Estimated by a model fitted to DFT

Formula & System & Method & Result \\
\hline
Y2O3 & vacancy-assisted Cl on O sites (with V_O) in charge state +1, bixbyite & surrogate HSE06 & hopping barrier for long-range diffusion 2.81 eV \\
zinc-blende GaP & Se_int [-2] & ML-estimated r2SCAN & migration barrier 1.19 eV \\